Machine-learning estimates, not calculations

We ran estimated r²SCAN+rVV10 on a Co₂FeAl(100)/HfIr₃(111) junction and found that its work of separation per unit area is 4.53 J/m2. We ran estimated r²SCAN+rVV10 on I4/mmm ZrAl3(001) on I-42m Cu2CdSnTe4(001) (remark: this method failed a lab check: work of separation) and found that its work of separation per unit area is 1.31 J/m2.